Machine-learning estimates, not calculations

## hexagonal Ta4AlC3(0001) on hexagonal Zr5Si3(0001)
ML-predicted r2SCAN+rVV10 results
work of separation: 4.52 J m⁻²

## hexagonal BN(0001) on hexagonal GaN(0001)B
ML-predicted r2SCAN+rVV10 results
work of separation: 0.52 J m⁻²

## cubic Fe(110) on rhombohedral RbErO2(10-14)
ML-predicted r2SCAN+rVV10 results
remark: this method failed a lab check: work of separation
work of separation: 1.07 J m⁻²

## monoclinic Ni3Sn4(001) on orthorhombic CaZrO3(010)
ML-predicted r2SCAN+rVV10 results
remark: this method failed a lab check: work of separation
work of separation: 1.04 J m⁻²

## α-Pa(110) on cubic GaAs(100)
ML-predicted r2SCAN+rVV10 results
remark: this method failed a lab check: work of separation
work of separation: 3.13 J m⁻²

## fcc Au(111) on tetragonal ZnF2(101)
ML-predicted r2SCAN+rVV10 results
remark: this method failed a lab check: work of separation
work of separation: 0.48 J m⁻²

## bcc Cr(100) on L12 ThRh3(111)
ML-predicted r2SCAN+rVV10 results
work of separation: 3.58 J m⁻²

## cubic SrHg(110) on β-Mo2N(001)
ML-predicted r2SCAN+rVV10 results
work of separation: 1.85 J m⁻²